ML-r²SCAN predicts that AlNiSi (010) (space group Cm) has a surface formation energy of 1.70 J/m2. ML-r²SCAN with HSE06 band edges gives S on Cd's site in Mg4CdS5 (space group I-4m2) (remark: further charges may be stable) a (+/0) defect level above the top of the valence band of 1.04 eV. ML-r²SCAN gives LiCu₄As₃O₁₂ (space group I-42d) an effective mass of holes of 9.8 m0. ML-r²SCAN gives Fe₂InN₃ (space group Cc) (absolute temperature 300 K) a lattice thermal conductivity κ_l in the absence of isotopic disorder of 38 W m-1 K-1. ML-r²SCAN with HSE06's shift predicts that a-Al₀.₄Zr₀.₃₂Si₀.₂₈O₁.₂₂₁N₀.₃₈₆ (remark: a learned potential made the glass; this method failed a lab check) has a predicted E_g (Tauc) of 4.15 eV. ML-r²SCAN+rVV10 with HSE06 band edges predicts that ML phosphorene on an Y(10-10) electrode (remark: this method failed a lab check) has an n-type Schottky barrier of 0.88 eV. ML-r²SCAN predicts that C20H11NO2 (space group C2/c) has an effective mass of holes of 7.0 m0. ML-r²SCAN predicts that AlRh₆V (space group P4/mmm) has a predicted E_gap of 0.00 eV. ML-r²SCAN gives neutral V_C in ZrIn₂C₃ (space group I4/mmm) (carbon chemical potential at its upper limit) a formation enthalpy of -0.03 eV. ML-PBEsol+U predicts that ScH2Cl (space group R-3m) (remark: without LO-TO splitting) has a highest-frequency Γ mode without LO–TO splitting of 1237 1/cm. ML-r²SCAN predicts that Y5Os2O12 (space group C2/m) has a high-frequency dielectric constant ε_∞ (r2SCAN) of 5.63. ML-r²SCAN+rVV10 with HSE06 band edges gives Sb on Ge's site in MgCdGe2As4 (space group I-4) (in the growth that favours it most) (remark: further charges may be stable) a defect formation energy at mid-gap of 0.67 eV.